Crystal, Functional, Remark, Threshold shift [V]
"a-SiO2/(Ge,Sc)O_x/a-HfO2 (Ge:Sc = 50:50 in the interlayer)", ML-r²SCAN, a learned potential made the glass; this method failed a lab check; the HfO2 is largely crystalline, -0.090